{"compound": "krieselite (Al₂GeO₄F₂)", "system": "germanium-site gallium (Ga_Ge)", "method": "ML-HSE06", "remark": "further charges may be stable", "E(0/-1) - E_VBM [eV]": 1.33}
{"compound": "Ni₂InNbO₆", "space_group": "P2₁/c, monoclinic", "system": "oxygen vacancy (V_O)", "method": "ML-HSE06", "remark": "further charges may be stable", "E(0/-1) - E_VBM [eV]": 3.54}
{"compound": "Ag2UW2O10", "space_group": "Pnma", "system": "substitutional nitrogen impurity at the silver site", "method": "ML-DD-RSH-CAM", "remark": "further charges may be stable", "E(0/-1) - E_VBM [eV]": 2.70}
{"compound": "Cu₂MgSiSe₄", "space_group": "I4̄2m, tetragonal", "system": "copper vacancy (V_Cu)", "method": "ML-r2SCAN with HSE06 band edges", "remark": "further charges may be stable", "E(0/-1) - E_VBM [eV]": 0.09}
{"compound": "Zn₂TeS", "space_group": "Cm, monoclinic", "system": "tellurium on the zinc site (Te_Zn)", "method": "ML-DD-RSH-CAM", "remark": "further charges may be stable", "E(0/-1) - E_VBM [eV]": 1.58}
{"compound": "Li3BN2", "space_group": "P21/c", "system": "Fe on Li's site", "method": "ML-HSE06", "remark": "further charges may be stable", "E(0/-1) - E_VBM [eV]": 4.06}
{"compound": "Li₃SbS₄ (lithium thioantimonate)", "space_group": "I4̄2m, tetragonal", "system": "sulfur on the lithium site (S_Li)", "method": "ML-r2SCAN+rVV10 with HSE06 band edges", "remark": "further charges may be stable", "E(0/-1) - E_VBM [eV]": 1.94}
{"compound": "KCu2NbSe4", "space_group": "Ama2", "system": "W on Nb's site", "method": "ML-r2SCAN+rVV10 with HSE06 band edges", "remark": "further charges may be stable", "E(0/-1) - E_VBM [eV]": 2.06}
{"compound": "NaScO₂", "space_group": "R3̄m, rhombohedral", "system": "oxygen-site nitrogen (N_O)", "method": "ML-HSE06", "remark": "further charges may be stable", "E(0/-1) - E_VBM [eV]": 2.19}
{"compound": "PdS (palladium sulfide)", "space_group": "P4₂/mmc, tetragonal", "system": "palladium vacancy (V_Pd)", "method": "ML-r2SCAN with HSE06 band edges", "remark": "further charges may be stable", "E(0/-1) - E_VBM [eV]": 0.47}
{"compound": "BaGaGe₂As₃", "space_group": "Pnma, orthorhombic", "system": "germanium-site cobalt (Co_Ge)", "method": "ML-r2SCAN with HSE06 band edges", "remark": "further charges may be stable", "E(0/-1) - E_VBM [eV]": 0.36}
{"compound": "CsPSe2", "space_group": "Pbca", "system": "Se on P's site", "method": "ML-r2SCAN+rVV10 with HSE06 band edges", "remark": "further charges may be stable", "E(0/-1) - E_VBM [eV]": 0.95}
{"compound": "CaHf₂F₁₀", "space_group": "C2/c, monoclinic", "system": "fluorine vacancy (V_F)", "method": "ML-HSE06", "remark": "further charges may be stable", "E(0/-1) - E_VBM [eV]": 8.30}
{"compound": "ZnZrNb₂O₈", "space_group": "P2, monoclinic", "system": "oxygen-site nitrogen (N_O)", "method": "ML-DD-RSH-CAM", "remark": "further charges may be stable", "E(0/-1) - E_VBM [eV]": 2.79}
{"compound": "Lu₂Se₂S", "space_group": "I4₁md, tetragonal", "system": "selenium on the lutetium site (Se_Lu)", "method": "ML-r2SCAN+rVV10 with HSE06 band edges", "remark": "further charges may be stable", "E(0/-1) - E_VBM [eV]": 0.93}
{"compound": "BaGeO₃ (barium germanate)", "space_group": "C2/c, monoclinic", "system": "barium-site potassium (K_Ba)", "method": "ML-DD-RSH-CAM", "remark": "further charges may be stable", "E(0/-1) - E_VBM [eV]": 2.52}
{"compound": "CaP2O6", "space_group": "Cc", "system": "Na on Ca's site", "method": "ML-HSE06", "remark": "further charges may be stable", "E(0/-1) - E_VBM [eV]": 0.90}
{"compound": "CsInSi₈Te₁₂Se₂", "space_group": "R3, rhombohedral", "system": "indium on the cesium site (In_Cs)", "method": "ML-DD-RSH-CAM", "remark": "further charges may be stable", "E(0/-1) - E_VBM [eV]": 2.15}
{"compound": "C₁₈H₁₆N₂S₂", "space_group": "P2₁/c, monoclinic", "system": "hydrogen vacancy (V_H)", "method": "ML-r2SCAN with HSE06 band edges", "remark": "further charges may be stable", "E(0/-1) - E_VBM [eV]": 2.90}
{"compound": "BaTl₂O₂", "space_group": "I4₁/amd, tetragonal", "system": "oxygen-site bromine (Br_O)", "method": "ML-r2SCAN with HSE06 band edges", "remark": "further charges may be stable", "E(0/-1) - E_VBM [eV]": 2.05}
{"compound": "MgSiP₂ (magnesium silicon phosphide)", "space_group": "Pna2₁, orthorhombic", "system": "phosphorus vacancy (V_P)", "method": "ML-DD-RSH-CAM", "remark": "further charges may be stable", "E(0/-1) - E_VBM [eV]": 1.63}
{"compound": "Rb2Pb2IBr4Cl", "space_group": "P212121", "system": "N on Rb's site", "method": "ML-HSE06", "remark": "further charges may be stable", "E(0/-1) - E_VBM [eV]": 1.09}
{"compound": "MoSeS", "space_group": "P63mc", "system": "N on Se's site", "method": "ML-r2SCAN+rVV10 with HSE06 band edges", "remark": "further charges may be stable", "E(0/-1) - E_VBM [eV]": 0.21}
{"compound": "Zn₂SnSiP₄", "space_group": "I4̄, tetragonal", "system": "phosphorus-site carbon (C_P)", "method": "ML-DD-RSH-CAM", "remark": "further charges may be stable", "E(0/-1) - E_VBM [eV]": 0.05}
{"compound": "KTaO₂", "space_group": "P6₃/mmc, hexagonal", "system": "tantalum self-interstitial (Taᵢ)", "method": "ML-HSE06", "remark": "further charges may be stable", "E(0/-1) - E_VBM [eV]": 1.71}
{"compound": "SrAl₂O₄ (strontium aluminate)", "space_group": "P6₃, hexagonal", "system": "aluminum-site magnesium (Mg_Al)", "method": "ML-HSE06", "remark": "further charges may be stable", "E(0/-1) - E_VBM [eV]": 1.09}
{"compound": "Cd₅Te₄S", "space_group": "Imm2, orthorhombic", "system": "tellurium vacancy (V_Te)", "method": "ML-DD-RSH-CAM", "remark": "further charges may be stable", "E(0/-1) - E_VBM [eV]": 1.71}
{"compound": "Ga₂SiSe", "space_group": "I4̄2d, tetragonal", "system": "gallium-site magnesium (Mg_Ga)", "method": "ML-HSE06", "remark": "further charges may be stable", "E(0/-1) - E_VBM [eV]": 0.55}
{"compound": "Tl₃BeF₅", "space_group": "I4/mcm, tetragonal", "system": "beryllium vacancy (V_Be)", "method": "ML-HSE06", "remark": "further charges may be stable", "E(0/-1) - E_VBM [eV]": 1.01}
{"compound": "NaSbS₂ (sodium antimony disulfide)", "space_group": "C2/c, monoclinic", "system": "antimony-site germanium (Ge_Sb)", "method": "ML-r2SCAN with HSE06 band edges", "remark": "further charges may be stable", "E(0/-1) - E_VBM [eV]": 0.29}
{"compound": "chalcopyrite lithium aluminum telluride", "system": "tellurium-site nitrogen (N_Te)", "method": "ML-r2SCAN+rVV10 with HSE06 band edges", "remark": "further charges may be stable", "E(0/-1) - E_VBM [eV]": 0.41}
{"compound": "CuGa2NSe2", "space_group": "I-4m2", "system": "C on N's site", "method": "ML-HSE06", "remark": "further charges may be stable", "E(0/-1) - E_VBM [eV]": 0.27}